Rough figures, taken from calculations and perturbed at random

| Crystal | Space group | Case | Method | Remark | Result |
|---|---|---|---|---|---|
| monoclinic HfO2 | P21/c | In on Hf's site next to Sc on Hf's site | approximate HSE | the host may rearrange around In_Hf–Sc_Hf(+1) | transition level below conduction band (+1/0) 6.06 eV |
| β-gallium oxide | C2/m | fluorine–sulfur complex (F_O–S_O) | approximate HSE | the host may rearrange around F_O–S_O(+5); F_O–S_O(+5) may not be converged | transition level above valence band (+5/+3) 0.85 eV |
| diamond cubic Si | Fd-3m | Al on Si's site next to a vacancy of Si | approximate HSE | - | binding energy (positive if they attract) (Al_Si(-1) + v_Si(+2) → Al_Si–v_Si(+1)) 1.38 eV |
| 4H-silicon carbide | P6_3mc | boron–chlorine complex (B_C–Cl_C) | approximate HSE | - | binding energy (positive if they attract) (between neutral defects) 3.07 eV |
| ordered Hf0.5Zr0.5O2 | Pc | yttrium–yttrium complex (Y_Hf–Y_Zr), ordered mixed crystal | approximate HSE | the host may rearrange around Y_Hf–Y_Zr(+2); the host may rearrange around Y_Hf–Y_Zr(+1) | transition level above valence band (+2/+1) -0.17 eV |
| alpha-Al2O3 | R-3c | Cl on O's site next to N on O's site | approximate HSE | - | binding energy (positive if they attract) (Cl_O(+1) + N_O(0) → Cl_O–N_O(+1)) 0.23 eV |